Machine-learning estimates, not calculations

We ran ML-estimated HSE06 on one N atom in an interstitial position in the first coordination shell of an interstitial F atom in monoclinic HfO2 (remark: shallow levels aren't counted) and found that its transition level above valence band (-2/-4) is 3.9 eV.
We ran ML-HSE06 on Al substituting for Si as a nearest neighbour of one Al atom in place of a host Si atom in 4H-SiC (remark: shallow levels aren't counted) and found that its -1/-2 charge-state transition energy above the VBM is 0.83 eV.
When the Ca_Hf-La_Hf complex in HfZrO4 (Pc) (an ordered alloy) is calculated with ML-estimated HSE06 (remark: shallow levels aren't counted), the -1/-3 level, VBM-referenced is 1.46 eV.
We ran ML-estimated HSE06 on Li in place of one Ga atom paired with Mo at a Ga site in beta-Ga2O3 (C2/m) (remark: shallow levels aren't counted) and found that its thermodynamic charge transition level (+1/0) from the valence band is 1.95 eV.
We ran ML-HSE06 on the Ge_Al-Te_O pair in α-Al2O3 (remark: shallow levels aren't counted) and found that its energy of the +3/+2 transition above the valence band top is 1.18 eV.
When a complex of C substituting for O and interstitial Ni in cubic Y2O3 (Ia-3) is calculated with ML-predicted HSE06 (remark: shallow levels aren't counted), the ε(+4/+2) referenced to the valence band edge is 2.52 eV.
When nitrogen replacing an oxygen atom next to substitutional phosphorus on the oxygen sublattice in rutile SnO2 is calculated with ML-HSE06 (remark: shallow levels aren't counted), the +2/0 level, VBM-referenced is 2.24 eV.
When a single C atom replacing Si next to the Be interstitial in β-Si3N4 (P63/m) is calculated with ML-estimated HSE06 (remark: shallow levels aren't counted), the 0/-2 level, VBM-referenced is 4.33 eV.
We ran surrogate HSE06 on substitutional As on the Ge site as a nearest neighbour of the Li_Ge substitutional defect in rutile GeO2 (remark: shallow levels aren't counted) and found that its ε(+1/0) referenced to the valence band edge is 0.6 eV.